According to ML-r2SCAN, Bi5Nb4O12 (C2/m, #12) has an incompressibility of 85 GPa.

At the ML-r2SCAN level, the RuSb/Si(111) metal-semiconductor junction, with Pt segregated at the interface shows an interfacial energy of -0.48 J m-2.

At the ML-r²SCAN with HSE06 band edges level, the Sc3RuC4/Si(001) metal-semiconductor junction, with Te segregated at the interface (remark: this method failed a lab check) shows an electron Schottky barrier of 0.22 eV.

According to ML-r²SCAN+rVV10, Si7Mo6Se6O17 (I4_1/acd, #142) has a heat of formation of -2.11 eV atom⁻¹.

At the ML-r2SCAN level, Sr2Ir2Ge2C (P6_3/mmc, #194) shows a plasma frequency of 4.04 eV.

According to ML-r2SCAN, the (001) surface of SrTl2(TeO3)4 (P-1) (from the bulk band edges) has an E_vac − E_VBM of 5.90 eV.

At the ML-r²SCAN+rVV10, quasi-harmonic to first order level, SrLa2NiTe5 (P4/nmm, #129) shows a direction-averaged linear expansion coefficient αL(300 K) computed with the r2SCAN functional of 16.4 10⁻⁶/K.

According to ML-r2SCAN, V_Fe^0 in Fe13Si3 (Pm-3m, #221) (Fe-rich) has a defect formation energy of 0.92 eV.

At the ML-PBEsol level, ScTi5NbN7 (R-3m, #166) shows a G of 194 GPa.

According to an ML model of a dielectric-dependent hybrid + SOC, the β-Al0.75In0.5Ga0.75O3/β-(Al0.75In0.25)2O3 heterojunction (substrate: β-Al0.75Ga1.25O3(−201)) (remark: this method failed a lab check) has a conduction-band edge of β-Al1.5In0.5O3 above that of β-Al0.75In0.5Ga0.75O3 of 0.84 eV.

According to ML-r²SCAN+rVV10 with HSE06 band edges, the In(101)/Ta3N5(110) interface has an electron Schottky barrier of 0.22 eV.

According to ML-r²SCAN+U, SrAlFeCrO6 (Pc, #7) has a conduction-band effective mass of 8.4 m0.